Pd6RhAl (Pm-3), (100) surface by ML-r2SCAN meta-GGA → surface energy 1.74 J/m²
Ta-Ni-Al compound Ta2Ni2Al (#43), (010)-oriented surface by ML-r2SCAN meta-GGA → surface energy 2.60 J/m²
Sn-Ni-Tl compound Sn2NiTl (#216), (110)-oriented surface by ML-r2SCAN+rVV10 → surface energy 0.62 J/m²
CaClSeTl(01-18) surface (#160) by ML-r2SCAN+rVV10 → surface energy 0.39 J/m²
GaAl4As5 (gallium aluminum arsenide) (#82), (130)-oriented surface by ML-r2SCAN meta-GGA → surface energy 0.92 J/m²
Ta2Rh (I4/mmm), (105) surface by ML-r2SCAN meta-GGA → surface energy 2.58 J/m²
B3FeO6(3-1-24) surface (#146) by ML-r2SCAN+U → surface energy 0.73 J/m²
Na2Th2Pt5Si5 (sodium thorium platinum silicide) (#129), (102)-oriented surface by ML-r2SCAN+rVV10 → surface energy 1.36 J/m²
Cd2SnHg2GeF12 (P321), (11-20) surface by ML-r2SCAN meta-GGA → surface energy 0.20 J/m²
Li3SbSe3Te(11-20) surface (#160) by ML-r2SCAN+rVV10 → surface energy 0.36 J/m²
Li5Be4SnSb3 (P-42m), (101) surface by ML-r2SCAN meta-GGA → surface energy 0.60 J/m²
AlC2N4Na(11-1) surface (#5) by ML-r2SCAN meta-GGA → surface energy 0.58 J/m²